Learned estimates of DFT results for known or invented materials:

ML-DFT (r2SCAN) gives the (11-20) GdZn$_{4}$In surface [R3m] an isotropic part of the surface stress tensor (positive for tension) of 1.42 N/m.
ML-DFT (r2SCAN) gives Ti$_{2}$RhPd [P4/mmm] a daylight transmittance of a 10 nm film of 26.6 %.
ML-DFT (r2SCAN) gives Ca4Ti3Sc [Pmm2] a ρ$_{0λ}$ product of 47.1 ×10⁻¹⁶ Ω m².
ML-r²SCAN, of the electrons alone, at long wavelengths predicts that Ca3La2O6 [Pmc21] has a refraction index of 1.99.